Calculated results with some random noise added

Formula & Symmetry & System & Method & Remark & Result \\
\hline
zinc-blende SiGe & F-43m & Sb atom occupying a Si site next to a vacancy on the Si site, an ordered alloy & approximate HSE06 & Sb_Si–v_Si(-2) can rearrange into a lower defect; Sb_Si–v_Si can rearrange into a lower defect & binding energy associated with Sb_Si(+1) + v_Si(-3) → Sb_Si–v_Si(-2) 1.44 eV \\
bixbyite Sc2O3 & - & 1NN complex of a single H interstitial with a single Al atom replacing Sc & approximate HSE06 & - & charge-neutral pair binding energy 0.24 eV \\
rutile SnO2 & - & Ta_Sn substitutional defect as a nearest neighbour of a vacant Sn site & approximate HSE06 & Ta_Sn–v_Sn(+1) can rearrange into a lower defect; the host may rearrange around Ta_Sn–v_Sn(+1); the host may rearrange around Ta_Sn–v_Sn(0); Ta_Sn–v_Sn can rearrange into a lower defect & ε(+1/0) above the valence band maximum 1.59 eV \\
SnO & - & interstitial Cl atom [+1], tetragonal & approximate HSE06 & - & migration barrier (within the (0 0 1) plane) 1.55 eV \\
polar orthorhombic HfO2 & - & F_O-O_i pair & approximate HSE06 & the host may rearrange around F_O–O_i(+1) & binding energy (positive if they attract) (F_O(+1) + O_i(0) → F_O–O_i(+1)) 0.38 eV \\
bixbyite In2O3 & - & Al on In's site next to C on O's site & approximate HSE06 & - & neutral-state association energy 1.55 eV \\
w-AlN & - & extra H atom between lattice sites with the V_N defect as its nearest neighbour & approximate HSE06 & the atom fills the vacancy & binding energy with the Fermi level at mid-gap 1.43 eV \\
zinc-blende GaSb & - & Te on Sb's site next to a vacancy of Ga & approximate HSE06 & - & location of ε(-1/-2) above the valence band edge -0.24 eV \\